Learned estimates of DFT results:

Rb$_{4}$TeO$_{5}$ (P-1), tellurium vacancy | ML-DFT-HSE06 (remark: further charges may be stable) | transition level above valence band (0/-1) 2.0 eV